Values estimated by a neural network for possibly hypothetical materials (not simulated directly).

Calculations on the NaSbO3–BiGaO3 heterointerface (substrate: NdGaO3(001)) with an ML model of a dielectric-dependent hybrid + SOC (remark: this method failed a lab check) yield a CBO (BiGaO3 relative to NaSbO3) of 1.56 eV.

Calculations on tetragonal Mn6RuRh (100) in P4/mmm, #123 with ML-DFT-r2SCAN yield a work function φ of 4.14 eV.

Calculations on monoclinic Bi8P4Se3 in C2/m, #12 with ML-DFT-r2SCAN yield a shear modulus of elasticity of 17.5 GPa.

With ML-r2SCAN+rVV10, we obtain for monoclinic K2Li2B2S7 in P21, #4 (remark: without LO-TO splitting) a highest Γ-point phonon frequency of 844 1/cm.